Approximate values from a learned model (not calculations)

[ML-r²SCAN+rVV10 and r²SCAN] cubic dicesium telluride in Fm-3m: conduction-band polaron binding energy = 26 meV
[ML-r2SCAN meta-GGA] orthorhombic K3Cd2Cu2AgHgTe6 in Pmna: conduction-band polaron binding energy = 12 meV
[ML-r2SCAN meta-GGA] BaCoF5 in P21: conduction-band polaron binding energy = 325 meV
[ML-r2SCAN meta-GGA] monoclinic Li5AlS4 in P2_1/m: conduction-band polaron binding energy = 104 meV
[ML-r2SCAN meta-GGA] cubic Li6MgTe4 in Fd-3m: conduction-band polaron binding energy = 46 meV
[ML-r2SCAN meta-GGA] AgAlCl4 in C2/c: conduction-band polaron binding energy = 69 meV
[ML-r2SCAN meta-GGA] Lu3ScO6 in R-3: conduction-band polaron binding energy = 131 meV
[ML-r2SCAN meta-GGA] MgAs12H12 in P1: conduction-band polaron binding energy = 20 meV
[ML-r²SCAN+rVV10 and r²SCAN] tetragonal CaBiTe2F in P4/nmm: conduction-band polaron binding energy = 12 meV
[ML-r2SCAN meta-GGA] trigonal Ba2SrGe6O12N2 in P-3: conduction-band polaron binding energy = 116 meV
[ML-r²SCAN+rVV10 and r²SCAN] trigonal Hg4Po3Te in P3_121: conduction-band polaron binding energy = 4 meV
[ML-r2SCAN meta-GGA] tetragonal Tl4InAgP2S8 in I-42m: conduction-band polaron binding energy = 43 meV
[ML-r2SCAN meta-GGA] tetragonal BaAu2S4 in I4_1/a: conduction-band polaron binding energy = 18 meV
[ML-r2SCAN meta-GGA] monoclinic SiPN3 in P2_1: conduction-band polaron binding energy = 163 meV
[ML-r2SCAN meta-GGA] orthorhombic P4ON6 in Pnnm: conduction-band polaron binding energy = 173 meV
[ML-r2SCAN meta-GGA] La3SbO3 in C2/m: conduction-band polaron binding energy = 80 meV